Neural-network predictions for materials that may not exist.

We ran ML-r²SCAN+U on F6NiSi [R-3] and found that its average phonon frequency is 381 cm⁻¹.

We ran ML-r2SCAN on O6Pd2Sr [P-31m] and found that its average phonon frequency is 352 cm⁻¹.

When Ba3O22Sn3Sr12 [R-3m] is calculated with ML-r2SCAN, the average phonon frequency is 254 cm⁻¹.

We ran ML-r2SCAN on MgNPS2 [P-3] and found that its average phonon frequency is 368 cm⁻¹.

We ran ML-r2SCAN on As4Ba5Hf3O23Sr2 [C2/c] and found that its average phonon frequency is 334 cm⁻¹.

When CCu3W3 [Fd-3m] is calculated with ML-r2SCAN, the average phonon frequency is 233 cm⁻¹.

We ran ML-r2SCAN on CdNa2SSe3Si [Cm] and found that its average phonon frequency is 172 cm⁻¹.

We ran ML-r2SCAN on C3ScU2 [Cmc21] and found that its average phonon frequency is 295 cm⁻¹.

When AsNb2 [P-31m] is calculated with ML-r2SCAN, the average phonon frequency is 186 cm⁻¹.

When B2Mg2Ni5Ta [P4/mbm] is calculated with ML-r2SCAN, the average phonon frequency is 259 cm⁻¹.

We ran ML-r²SCAN+U on NdP2O7 [P21/m] and found that its average phonon frequency is 459 cm⁻¹.

When K2U3VCoO12 [R-3c] is calculated with ML-r²SCAN+U, the average phonon frequency is 303 cm⁻¹.

When Bi4O4STe [P213] is calculated with ML-r2SCAN, the average phonon frequency is 200 cm⁻¹.

When AlMoO6Sr2 [I4/mmm] is calculated with ML-r²SCAN+U, the average phonon frequency is 343 cm⁻¹.

We ran ML-r2SCAN on Ir5PtS8 [F-43m] and found that its average phonon frequency is 235 cm⁻¹.

When As3MgO13Sc3 [P21/m] is calculated with ML-r²SCAN+U, the average phonon frequency is 408 cm⁻¹.

When K6MgCl8 [I4/mmm] is calculated with ML-r²SCAN+rVV10, the average phonon frequency is 134 cm⁻¹.

When As4BiP28Sb7 [P2] is calculated with ML-r2SCAN, the average phonon frequency is 230 cm⁻¹.

When Cu2Y [Imma] is calculated with ML-r2SCAN, the average phonon frequency is 131 cm⁻¹.

When Ni3As4Pd4Rh [P-62m] is calculated with ML-r2SCAN, the average phonon frequency is 153 cm⁻¹.

We ran ML-r2SCAN on NW [P63/mmc] and found that its average phonon frequency is 347 cm⁻¹.

We ran ML-r2SCAN on NaCdAu3(CN)6 [P312] and found that its average phonon frequency is 473 cm⁻¹.

We ran ML-r2SCAN on Si3N4 [I-43d] and found that its average phonon frequency is 632 cm⁻¹.

We ran ML-r2SCAN on NbP [P-6m2] and found that its average phonon frequency is 274 cm⁻¹.